ML estimates for materials that may not exist (not calculations):

Ca2ZnAlO3(PO4) (P2_1); ML-DFT-r2SCAN; mean electron effective mass: 0.50 m_e